Estimated by a model fitted to DFT

Compound	Space group	Case	Functional	Remark	Result
SiC	F-43m	hafnium migration by the interstitial mechanism, 3C, charge +2	surrogate r2SCAN	-	hopping barrier for long-range diffusion 1.92 eV
beta-Ga2O3	-	V_Ga-V_Ga complex	ML-estimated HSE06	shallow levels aren't counted	transition level above valence band (-2/-3) 2.48 eV
Hf0.5Zr0.5O2 in hafnia's polar orthorhombic form, with Hf and Zr in alternate (001) planes	-	Zn-on-Hf substitution and a single Si atom replacing Zr on neighbouring sites	ML-HSE06	-	binding energy (positive if they attract) (between neutral defects) 1.01 eV
HfO2	Pca21	Lu substituting for Hf paired with Al on the Hf sublattice at nearest-neighbour distance	surrogate HSE06	shallow levels aren't counted	charge transition level (+1/0) below the conduction band minimum 5.58 eV
wurtzite AlN	-	Fe_Al-Ti_Al complex	ML-HSE06	-	binding energy (positive if they attract) (Fe_Al(-1) + Ti_Al(-1) → Fe_Al–Ti_Al(-2)) -0.17 eV
HfSiO4	I41/amd	single Be atom replacing Si and a vacancy on the O sublattice side by side	estimated HSE06	-	neutral-state association energy 7.04 eV
Si-I	-	Nb-on-Si substitution in the first coordination shell of a single C interstitial	surrogate HSE06	-	binding energy evaluated at the conduction band's bottom 1.43 eV
monoclinic ZrO2	-	Cl interstitial beside a Be atom at an interstitial site	ML-predicted HSE06	shallow levels aren't counted	+2/+1 charge-state transition energy above the VBM 2.95 eV
α-quartz SiO2	-	P on O's site next to interstitial K	surrogate HSE06	-	complex binding energy for total charge 0 1.62 eV
corundum (Al2O3)	-	Cl-on-O substitution with substitutional As on the O site as its nearest neighbour	ML-predicted HSE06	-	equilibrium binding energy at mid-gap 0.85 eV
wurtzite GaN	-	Sn on Ga's site next to interstitial F	ML-predicted HSE06	-	charge-neutral pair binding energy 3.14 eV
beta-Si3N4	-	Lu on the Si site paired with Sc substituting for Si	surrogate HSE06	-	energy gain upon Lu_Si(0) + Sc_Si(-1) → Lu_Si–Sc_Si(-1) 0.16 eV
SiGe, ordered as zinc blende (the real alloy is random)	-	Sn on Ge's site next to interstitial Na	ML-HSE06	-	binding energy for E_F pinned at the valence band's top 0.11 eV
zinc-blende InP	-	substitutional S on the P site and substitutional Ga on the P site side by side	surrogate HSE06	shallow levels aren't counted	+2/+1 level relative to the VBM 0.26 eV
A-La2O3	-	nearest-neighbor pair of a K interstitial and a Be atom occupying a La site	ML-HSE06	-	binding energy (positive if they attract) (Be_La(-3) + K_i(+1) → Be_La–K_i(-2)) 1.29 eV
WSe2	P63/mmc	-1 state of interstitial P atoms, bulk 2H	estimated HSE06	-	energy barrier for diffusion (excluding formation) 1.23 eV
anatase TiO2	-	Hf on Ti's site next to interstitial O	surrogate HSE06	-	fixed-charge binding energy for Hf_Ti(0) + O_i(+1) → Hf_Ti–O_i(+1) 0.07 eV
bulk hexagonal BN	-	nearest-neighbor pair of a Be atom at an interstitial site and S on the N site	surrogate HSE06	shallow levels aren't counted	CBM-referenced depth of ε(0/-1) 0.36 eV
c-In2O3	-	Ca_In substitutional defect next to Si substituting for In	ML-HSE06	-	binding energy for Ca_In(+1) + Si_In(+1) → Ca_In–Si_In(+2) 0.77 eV
cubic GaAs	-	nearest-neighbour pair of the Mn_Ga substitutional defect and Ga occupying one As site	surrogate HSE06	shallow levels aren't counted	ε(+1/0) referenced to the valence band edge 0.12 eV